Machine-learning estimates, not calculations

Pnma TlF3(010) on Immm RbO(011) / estimated r²SCAN+rVV10 / work of separation (WoS) 1.3 J/m^2